crystal & symmetry & theory & shear modulus [GPa] \\
\hline
Mg2Si3Al & P63/mmc, No. 194 & ML-r2SCAN & 31 \\
GeIr2B2C & I4/mmm, No. 139 & ML-r2SCAN & 83 \\
LiTb2Sc3Ge2As8O32 & P21, No. 4 & ML-r2SCAN & 48 \\
La2MgRh4Ge3 & P-4m2, No. 115 & ML-r2SCAN & 35 \\